# Machine-learning estimates for known or invented materials

SiGe(110) with a MgEr overlayer by ML-r²SCAN with HSE06 band edges (remark: this method failed a lab check; 4f levels left out) => n-type Schottky barrier height 0.57 eV
N-terminated diamond(110) with a ScAs overlayer by ML-r²SCAN with HSE06 band edges (remark: this method failed a lab check) => n-type Schottky barrier height 2.75 eV
Ge(100) with a V overlayer by ML-r²SCAN with HSE06 band edges (remark: this method failed a lab check) => n-type Schottky barrier height 0.59 eV
VB on AlP(001) by ML-r²SCAN with HSE06 band edges (remark: this method failed a lab check) => n-type Schottky barrier height 0.70 eV
6H-SiC(0001) with a CoSn2 overlayer by ML-r²SCAN with HSE06 band edges (remark: this method failed a lab check) => n-type Schottky barrier height 1.05 eV
AlSb(001) with a Hf2Pd overlayer by ML-r²SCAN with HSE06 band edges (remark: this method failed a lab check) => n-type Schottky barrier height 0.90 eV
SiGe(100) with a Mo3Ga overlayer by ML-r²SCAN with HSE06 band edges (remark: this method failed a lab check) => n-type Schottky barrier height 0.63 eV
Ti3Rh5 on β-Ga2O3(100) by ML-r²SCAN with HSE06 band edges (remark: this method failed a lab check) => n-type Schottky barrier height 0.39 eV
ZnO(000-1) with a Mo2C overlayer by ML-r²SCAN with HSE06 band edges (remark: this method failed a lab check) => n-type Schottky barrier height 0.18 eV
ZrMo2 on BP(110) by ML-r²SCAN with HSE06 band edges (remark: this method failed a lab check) => n-type Schottky barrier height 1.14 eV
AlN(10-10) with an ErGa2 overlayer by ML-r²SCAN with HSE06 band edges (remark: this method failed a lab check; 4f levels left out) => n-type Schottky barrier height 2.39 eV
AlSb(001) with a Cr3Ge overlayer by ML-r²SCAN with HSE06 band edges (remark: this method failed a lab check) => n-type Schottky barrier height 1.05 eV